Machine-learning estimates for real and hypothetical materials (not first-principles results):

FrNiPSe4 (I4/mcm) by ML-r2SCAN+rVV10 -> electron mass (in the ab plane) 1.1 m_e
K<sub>2</sub>TiBr<sub>2</sub>Cl<sub>4</sub> (I4/mmm) by ML-r2SCAN+rVV10 -> electron mass (in the ab plane) 2.9 m_e